elemental manganese (Mn) (I-43m, #217), dilute-limit Ba incorporation; ML-DFT (r2SCAN); ΔH_sol (elemental solute reference): 3.55 eV